# Predictions of a model fitted to DFT

At the ML-r2SCAN+rVV10 level, P4/nmm SnO(001) on P-62m SrP(10-10) (remark: this method failed a lab check) shows a work per unit area to separate the interface into two free surfaces of 0.60 J/m^2.